Rough figures, taken from calculations and perturbed at random

monoclinic HfO2, single Al atom replacing Hf with substitutional Zr on the Hf site as its nearest neighbour | approximate HSE06 | transition level above valence band (0/-1) 1.2 eV